Calculated results with some random noise added

Calculations on the complex formed by the nitrogen interstitial and the nitrogen interstitial in baddeleyite-type hafnium dioxide with approximate HSE yield an acceptor level (-1/0) below E_c of 2.83 eV.